To the reader: each result here is what a machine-learned model estimates the named functional would give, not a calculation or measurement. Some random noise has been added.

Surrogate r2SCAN+rVV10 relaxed separation energy per unit area for the magnesium (0001)-on-calcium hexaboride-type lanthanum hexaboride (111) interface carrying a sheet density of 4.2e14 B atoms per cm² (remark: this method has passed no lab check, and failed one on pairs that react): 1.8 J m-2.
For the binding energy E_b (energy released on pairing) for neutral defects of the Zn–La complex (Zn(i)–La(Si)) in diamond cubic elemental silicon, surrogate HSE yields 2.9 eV.
The energy of segregation (dopant at the optimal interface site minus dopant in the semiconductor) obtained with surrogate r²SCAN for TaMoN on SiGe (110) with interstitial Zn at the interface (remark: an idealized interface) is about -2.20 eV.
In this work, the pairing energy for neutral defects (positive = bound) for the Hf(Si)-Be(Ge) associate in zinc-blende Si0.5Ge0.5 (an ordered alloy) at the surrogate HSE level is 0.83 eV.
With surrogate r2SCAN+rVV10, the relaxed separation work (lower of the values for leaving the impurity on the film or on the substrate) for tantalum (110) on hafnium oxide (001) (tetragonal zirconia type) with F at a coverage of 0.80 ML trapped beneath the film (remark: this method failed a lab check: a work of adhesion's change between two substrates) is 1.1 J m-2.
Turning to C on O's site next to interstitial Ni in rutile TiO2 (P42/mnm), the surrogate HSE pair binding energy for neutral defects (positive means attraction) amounts to 2.3 eV.
In the surrogate HSE description of substitutional C on the Al site adjacent to substitutional P on the Al site in Al1 N1, the binding energy for neutral defects (positive = bound) is 1.8 eV.
The surrogate r²SCAN prediction for the relaxed separation work of tugarinovite-type tungsten dioxide (111) coated with antimony (0001), with O at an areal density of 13.7 nm^-2 at the boundary (remark: not checked against measurements) is about 0.56 J m-2.
We report the surrogate HSE incremental interstitial binding energy for the complex formed when one C atom in an interstitial position joins a single P2V defect in elemental silicon (Si) (remark: all defects neutral) as 3.4 eV.
Here the interfacial work of separation for an overlayer of gold (111) on Ti-ended tetragonal perovskite-type lead titanate (100) with F at a coverage of 0.44 ML at the buried interface (remark: this method failed a lab check: a work of adhesion's change between two substrates) is given by surrogate r2SCAN+rVV10 as 1.04 J m-2.
For Zn at a site normally held by Ge placed at the amorphous Tm0.9Zn0.1O1.45-on-germanium (100) interface (remark: an idealized interface; a learned potential made the glass), the solute segregation energy (energy with the dopant at its preferred interface site less that with it in the semiconductor) expected from surrogate r²SCAN is 0.20 eV.
Q: What is the surrogate r²SCAN dopant segregation energy (best interface site relative to the semiconductor interior, negative if the interface is preferred) for the Be_Si substitutional defect at an interface site in the amorphous Al0.5Ca0.5O0.91N0.23/Si3Ge (001) stack (remark: an idealized interface; a learned potential made the glass)? A: about -0.7 eV.
Modelling substitutional In on the Si site located at the SiGe (100)/vanadium disilicide boundary (remark: an idealized interface) with surrogate r²SCAN, one finds that the interfacial dopant segregation energy is -1.0 eV.
The surrogate r²SCAN value of the segregation energy per atom (most stable interface position minus a position inside the semiconductor) for the As-on-Si substitution at the interface of tungsten disilicide (MoSi2 type) on silicon (100) (remark: an idealized interface) is -0.6 eV.
Method: surrogate r²SCAN; property: solute segregation energy (energy with the dopant at its preferred interface site less that with it in the semiconductor); structure: the As-on-Ge substitution where Mo3Ge meets germanium (100) (remark: an idealized interface); value: -1.6 eV.
